Estimated by a model fitted to DFT

Within ML-estimated HSE06 hybrid DFT, the Na-Mn pair (Na(Hf)–Mn(i)) in HfO2 (#29) is found to have a binding energy (positive if they attract) (Fermi level at the host's own trapped hole's level) of 0.67 eV.
Within estimated HSE06 hybrid DFT, the Ta-vacancy pair (Ta(Y)–V(O)) in cubic Y2O3 (#206) is found to have a binding energy (positive if they attract) (Ta_Y(+2) + v_O(0) → Ta_Y–v_O(+2)) of 0.44 eV.
Within ML-predicted HSE06 hybrid DFT, Ba on Be's site next to interstitial Cu in wurtzite BeO (P63mc) (remark: shallow levels aren't counted) is found to have a transition level above valence band (-1/-3) of 9.05 eV.
Within estimated HSE06 hybrid DFT, the Fe-Ni pair (Fe(Al)–Ni(Al)) in α-Al2O3 is found to have a binding energy (positive if they attract) (between neutral defects) of 0.32 eV.
Within ML-estimated HSE06 hybrid DFT, Se on O's site next to Sn on Ga's site in beta-Ga2O3 (C2/m) is found to have a binding energy (positive if they attract) (Se_O(0) + Sn_Ga(+1) → Se_O–Sn_Ga(+1)) of -0.17 eV.
Diffusion of the F(As)-V(As) complex in ordered In0.5Ga0.5As (#115) (ordered zinc-blende, +3 charge state) was studied in estimated r2SCAN meta-GGA, where its migration barrier equals 2.13 eV.
The Al-Cu pair (Al(In)–Cu(i)) in cubic In2O3 was studied in ML-HSE06 hybrid DFT, where its binding energy (positive if they attract) (Al_In(+1) + Cu_i(+2) → Al_In–Cu_i(+3)) equals 0.34 eV.
Within surrogate HSE06 hybrid DFT, Cd on Mg's site next to a vacancy of O in MgO (Fm-3m) (remark: shallow levels aren't counted) is found to have a transition level above valence band (+1/0) of 3.07 eV.
The Ca-Ni pair (Ca(Ga)–Ni(i)) in wurtzite GaN was studied in ML-predicted HSE06 hybrid DFT, where its binding energy (positive if they attract) (Ca_Ga(-1) + Ni_i(+1) → Ca_Ga–Ni_i(0)) equals 0.9 eV.
The Sn-Fe pair (Sn(Si)–Fe(i)) in beta-Si3N4 was studied in ML-estimated HSE06 hybrid DFT, where its binding energy (positive if they attract) (Fermi level at the valence band's top) equals 0.15 eV.
Within surrogate HSE06 hybrid DFT, diffusion of interstitial Ga in ZrO2 (#14) (monoclinic, -1 charge state) is found to have a migration barrier of 2.14 eV.
The P-Cr pair (P(Ge)–Cr(i)) in alpha-quartz GeO2 (#152) was studied in estimated HSE06 hybrid DFT (remark: shallow levels aren't counted), where its transition level above valence band (+2/+1) equals 2.91 eV.
Fe on In's site next to Sc on Zn's site in InGaZnO4 (P2/m) (an ordered alloy) was studied in ML-HSE06 hybrid DFT, where its binding energy (positive if they attract) (Fermi level at mid-gap) equals 0.06 eV.
The vacancy-Fe pair (V(Si)–Fe(i)) in ZrSiO4 (#141) was studied in estimated HSE06 hybrid DFT, where its binding energy (positive if they attract) (v_Si(-1) + Fe_i(+1) → v_Si–Fe_i(0)) equals 4.64 eV.
Within estimated HSE06 hybrid DFT, the In-S pair (In(Al)–S(N)) in wurtzite AlN (remark: shallow levels aren't counted) is found to have a transition level above valence band (0/-1) of 5.5 eV.
Within ML-HSE06 hybrid DFT, the Ge-Y pair (Ge(B)–Y(B)) in h-BN (#194) (remark: shallow levels aren't counted) is found to have a transition level above valence band (0/-1) of 3.37 eV.
The Sn-Li pair (Sn(C)–Li(i)) in diamond (C) was studied in ML-predicted HSE06 hybrid DFT (remark: shallow levels aren't counted), where its transition level above valence band (0/-1) equals 4.04 eV.
The N-Si pair (N(i)–Si(i)) in quartz (SiO2) (#154) was studied in surrogate HSE06 hybrid DFT (remark: shallow levels aren't counted), where its transition level above valence band (+1/-1) equals 6.19 eV.
Within ML-predicted r2SCAN meta-GGA, diffusion of interstitial Cr in InP (#216) (zinc-blende, +3 charge state) is found to have a migration barrier of 1.49 eV.
Within surrogate HSE06 hybrid DFT, the La-vacancy pair (La(W)–V(W)) in tungstenite (WS2) (#194) is found to have a binding energy (positive if they attract) (La_W(-1) + v_W(-1) → La_W–v_W(-2)) of 1.62 eV.
Within ML-HSE06 hybrid DFT, diffusion of interstitial Ta in Al5Y3O12 (#230) (garnet, +5 charge state) is found to have a migration barrier of 1.86 eV.
Ge on Sn's site next to interstitial H in alpha-SnO (P4/nmm) was studied in surrogate HSE06 hybrid DFT, where its binding energy (positive if they attract) (Fermi level at mid-gap) equals 0.2 eV.
Within ML-estimated HSE06 hybrid DFT, the Mg-Si pair (Mg(Hf)–Si(O)) in ordered Hf0.5Zr0.5O2 (#7) (alloy with ordered site occupancy) is found to have a binding energy (positive if they attract) (between neutral defects) of 5.69 eV.
Within ML-estimated HSE06 hybrid DFT, Al on Cu's site next to P on O's site in Cu2O (Pn-3m) is found to have a binding energy (positive if they attract) (Fermi level at the conduction band's bottom) of 0.24 eV.
Within estimated HSE06 hybrid DFT, Y on Sn's site next to Zn on Sn's site in rutile SnO2 (P42/mnm) is found to have a binding energy (positive if they attract) (Fermi level at the valence band's top) of 0.87 eV.
The In-O pair (In(La)–O(i)) in A-La2O3 was studied in estimated HSE06 hybrid DFT, where its binding energy (positive if they attract) (Fermi level at mid-gap) equals 0.53 eV.
Within surrogate HSE06 hybrid DFT, the Y-Na pair (Y(Ti)–Na(i)) in anatase (TiO2) is found to have a binding energy (positive if they attract) (between neutral defects) of 2.77 eV.
Within estimated r2SCAN meta-GGA, W migration by the interstitial mechanism in Si (Fd-3m) (diamond-cubic, charge +1) is found to have a migration barrier of 1.79 eV.
The N-Na pair (N(Sb)–Na(Ga)) in zincblende GaSb (#216) was studied in ML-estimated HSE06 hybrid DFT, where its binding energy (positive if they attract) (N_Sb(0) + Na_Ga(-1) → N_Sb–Na_Ga(-1)) equals 0.97 eV.
The C-Hf pair (C(As)–Hf(B)) in cubic BAs (#216) was studied in ML-HSE06 hybrid DFT, where its binding energy (positive if they attract) (between neutral defects) equals 3.05 eV.
Within ML-predicted HSE06 hybrid DFT, N on O's site next to interstitial H in ceria (CeO2) (Fm-3m) is found to have a binding energy (positive if they attract) (N_O(+4) + H_i(+1) → N_O–H_i(+5)) of -0.25 eV.
Within estimated HSE06 hybrid DFT, the Se-K pair (Se(As)–K(i)) in zincblende AlAs is found to have a binding energy (positive if they attract) (Se_As(+1) + K_i(+1) + 2 e⁻ → Se_As–K_i(0)) of 0.04 eV.